Compound & Method & Remark & φBn [eV] \\
\hline
monolayer Sb2Te3 on Zn(10-10) & ML-r²SCAN+rVV10 with HSE06 band edges & this method failed a lab check & -0.15 \\
single-layer HfS2/Re(0001) & ML-r²SCAN+rVV10 with HSE06 band edges & this method failed a lab check & 0.32 \\
monolayer HfS2 on Pt3Sn(111) & ML-r²SCAN+rVV10 with HSE06 band edges & this method failed a lab check & 0.44 \\
single-layer SnSe2/Mg(0001) & ML-r²SCAN+rVV10 with HSE06 band edges & this method failed a lab check & 0.09 \\
monolayer GaTe on NiTe2 & ML-r²SCAN+rVV10 with HSE06 band edges & this method failed a lab check & 0.92 \\
single-layer arsenene/VTe2 & ML-r²SCAN+rVV10 with HSE06 band edges & this method failed a lab check & 1.19 \\
single-layer PtTe2/HfTe2 & ML-r²SCAN+rVV10 with HSE06 band edges & this method failed a lab check & 0.85 \\
monolayer ZrSe2 on Mg(0001) & ML-r²SCAN+rVV10 with HSE06 band edges & this method failed a lab check & 0.23 \\
monolayer MoSSe (Se side down) on Al(110) & ML-r²SCAN+rVV10 with HSE06 band edges & this method failed a lab check & 0.59 \\
single-layer WSe2/RuO2(110) & ML-r²SCAN+rVV10 with HSE06 band edges & this method failed a lab check & 1.63 \\
single-layer HfSe2/ZrTe2 & ML-r²SCAN+rVV10 with HSE06 band edges & this method failed a lab check & 0.31 \\
single-layer h-BN/Ag(111) & ML-r²SCAN+rVV10 with HSE06 band edges & this method failed a lab check & 2.67 \\
monolayer WSSe (S side down) on Au(110) & ML-r²SCAN+rVV10 with HSE06 band edges & this method failed a lab check & 0.48 \\
single-layer α-In2Se3 (octahedral In down)/ZrSiS & ML-r²SCAN+rVV10 with HSE06 band edges & this method failed a lab check & -0.18 \\
single-layer MoSi2N4/Re(0001) & ML-r²SCAN+rVV10 with HSE06 band edges & this method failed a lab check & 0.29 \\
single-layer SnS2/Os(0001) & ML-r²SCAN+rVV10 with HSE06 band edges & this method failed a lab check & 0.76 \\
single-layer MoSi2N4/Pb(110) & ML-r²SCAN+rVV10 with HSE06 band edges & this method failed a lab check & 0.12 \\
single-layer InSe/ZrN(100) & ML-r²SCAN+rVV10 with HSE06 band edges & this method failed a lab check & 0.26 \\
monolayer WSSe (S side down) on Ni(111) & ML-r²SCAN+rVV10 with HSE06 band edges & this method failed a lab check & 0.69 \\
monolayer ZrS3 on Zn(10-10) & ML-r²SCAN+rVV10 with HSE06 band edges & this method failed a lab check & 0.10 \\
single-layer WSSe (S side down)/Ru(10-11) & ML-r²SCAN+rVV10 with HSE06 band edges & this method failed a lab check & 0.74 \\
monolayer MoSe2 on Nb(110) & ML-r²SCAN+rVV10 with HSE06 band edges & this method failed a lab check & 0.76 \\
monolayer HfSe2 on Ta(110) & ML-r²SCAN+rVV10 with HSE06 band edges & this method failed a lab check & 0.30 \\
single-layer antimonene/Bi(01-12) & ML-r²SCAN+rVV10 with HSE06 band edges & this method failed a lab check & 0.72 \\
monolayer ZrS3 on Y(10-10) & ML-r²SCAN+rVV10 with HSE06 band edges & this method failed a lab check & -0.04 \\
single-layer GaTe/Ag(100) & ML-r²SCAN+rVV10 with HSE06 band edges & this method failed a lab check & 0.45 \\
single-layer PbI2/Ni(111) & ML-r²SCAN+rVV10 with HSE06 band edges & this method failed a lab check & -0.09 \\
single-layer MoS2/Zn(0001) & ML-r²SCAN+rVV10 with HSE06 band edges & this method failed a lab check & 0.37 \\
monolayer InSe on Td-MoTe2 & ML-r²SCAN+rVV10 with HSE06 band edges & this method failed a lab check & 0.73 \\
single-layer GeSe/Td-WTe2 & ML-r²SCAN+rVV10 with HSE06 band edges & this method failed a lab check & 1.45 \\
single-layer WS2/Sc(10-10) & ML-r²SCAN+rVV10 with HSE06 band edges & this method failed a lab check & 0.75 \\
monolayer BiOCl on Zn(0001) & ML-r²SCAN+rVV10 with HSE06 band edges & this method failed a lab check & -0.23 \\